Predictions of a model fitted to DFT for real and hypothetical materials (not first-principles results):

ML-r2SCAN run on Pd3As [#221] finished: mean linear thermal expansion at 300 K = 16.3 ppm/K
ML-r2SCAN+rVV10 run on amorphous Te66Al15Sr12Ta7 oxide (remark: a learned potential made the glass) finished: density = 5.32 g/cm³
ML-r2SCAN run on Ca2Ta2O7 [#36], neutral point defect v_O, O-rich finished: formation energy = 6.46 eV
ML-HSE06, on the structure from r2SCAN run on GdAgSn2O6 [Pmn21] finished: electronic permittivity in HSE06 = 4.27
ML-HSE06 + spin-orbit coupling run on Si0.96875Ge0.03125/Si0.46875Ge0.53125 on a (110) Ge0.9375Sn0.0625 substrate (remark: this method failed a lab check) finished: electron barrier from the first layer into the second = 0.29 eV
ML-r2SCAN+rVV10 run on BaZnInBi2 [C2/m] finished: mean linear thermal expansion at 300 K = 17.2 ppm/K
ML-r2SCAN+rVV10 with HSE06 band edges run on α-CaF2(110) on a monoclinic AlNbO4(110) substrate, coincidence cell 2 finished: valence offset (film less substrate) = -2.38 eV
ML-r2SCAN+rVV10 run on PbAl2Br8 [C2/m], (100) surface finished: surface energy = 0.10 J/m2
ML-r2SCAN+U run on LaMnGe2O7 [#67] (remark: without LO-TO splitting) finished: highest zone-center phonon frequency = 859 cm-1
ML-r2SCAN+rVV10 run on (110) BePRuS2 surface [#14] finished: surface energy = 1.00 J/m2
ML-r2SCAN run on C22H24O8 [#155] finished: mean lattice thermal conductivity with one isotope of each element at 300 K by the Boltzmann equation in r2SCAN = 1.30 W/(m K)
ML-r2SCAN run on (010) Sr2VN3 surface [#36] finished: surface energy = 0.79 J/m2